Properties predicted by machine learning for materials that may not exist (not calculations):

According to ML-HSE06 hybrid DFT, LaFe2Ge4BiO14 (space group P21) has a high-frequency dielectric constant ε∞ of 3.75.
According to ML-DFT (PBEsol), the (331) face of Au2PtAl (space group Fm-3m) has a surface energy σ of 1.14 J m-2.
At the ML-r2SCAN, from the Fermi surface level, Hf2NiAl3 (space group R-3m) shows a ⟨ħω_p⟩ of 3.46 eV.
At the ML-r2SCAN+rVV10 with HSE06 band edges level, ZrIr3(110) deposited on CsI(110) [Pm-3m] (remark: this method failed a lab check) shows an electron Schottky barrier of 1.77 eV.
According to ML-r2SCAN+rVV10, the (001) face of InSbS (space group Pnma) has an IP of 5.53 eV.
At the ML-r2SCAN meta-GGA level, crystalline Mn3La/amorphous ZrO2 (remark: a learned potential made the glass; this method failed a lab check) shows a metal gate effective work function of 3.58 eV.
At the ML-r2SCAN with HSE06 band edges level, Va_As in BeGaAsS (space group R3m) (optimal growth conditions for forming the defect) (remark: further charges may be stable) shows a defect formation enthalpy with the Fermi energy at midgap of 2.21 eV.
At the ML-HSE06 hybrid DFT level, amorphous Ge52Si28S20 (remark: a learned potential made the glass) shows an estimated electronic band gap ignoring tail states of 1.74 eV.
At the ML-r2SCAN+D4 level, CdHfO3·H2O (space group Amm2) shows an isotopically pure average lattice thermal conductivity at 300 K (r2SCAN, BTE) of 7.3 W/(m K).
At the ML-r2SCAN meta-GGA level, SrMnRuGe2 (space group I-4m2) shows an incompressibility of 80 GPa.
According to ML-r2SCAN+rVV10, the YAlO3(001)/Pb(001) interface (remark: this method failed a lab check) has a W_sep of 0.53 J m-2.
According to ML-r2SCAN+rVV10, ordered Ca2Se1.2S1.8 (space group P21/m) has an αV/3 at 300 K of 15.3 ×10⁻⁶ K⁻¹.
At the ML-r2SCAN+rVV10 level, ordered Mg0.5Cd0.5Te (space group P-4m2) (evaluated at temperature T = 300 K) shows a phonon thermal conductivity of the isotopically pure crystal of 5.5 W/(m K).
At the ML-r2SCAN with HSE06's shift level, Hf0.44La0.37P0.19O0.858N0.702 glass (remark: a learned potential made the glass; this method failed a lab check) shows an estimated optical band gap (Tauc) of 3.53 eV.
At the ML-r2SCAN meta-GGA level, the (110) surface of PdBiSb (space group F-43m) shows a r2SCAN Ead(OOH) of 3.68 eV.
At the ML-r2SCAN+U level, C2H6NiO6 (space group P21/c) shows a formation energy of -1.07 eV per atom.
According to ML-HSE06 with spin–orbit coupling, In0.4375Ga0.5625Sb/In0.0625Al0.9375Sb on Zn0.0625Cd0.9375Te(110) (remark: this method failed a lab check) has a CBO (second layer − the first layer) of 0.84 eV.
According to ML-r2SCAN meta-GGA, the (011) face of Sn2VO6 (space group P21/c) has an adsorption energy E_ads of H at the r2SCAN level of -0.89 eV.
According to ML-r2SCAN+rVV10, the (0001) face of Y21Mn5Si7Te22 (space group P321) has a surface energy σ of 0.69 J m-2.
According to ML-r2SCAN meta-GGA, TaNb5Ru6 (space group Immm) has a free-carrier plasma frequency of 3.85 eV.
According to ML-r2SCAN meta-GGA, Ta2Si on c-BN(001) has an interfacial energy γ of 4.13 J m-2.
According to ML-r2SCAN+U, InFeBRhO6 (space group P-4) has a formation energy of -1.78 eV per atom.
At the ML-r2SCAN meta-GGA level, LaLuSiO5 (space group P21/c) shows an estimated band gap of 5.11 eV.
According to ML-r2SCAN+rVV10, Co54C46 glass (mass density 2.380 g cm⁻³) (remark: a learned potential made the glass) has a ΔE_form of 0.47 eV per atom.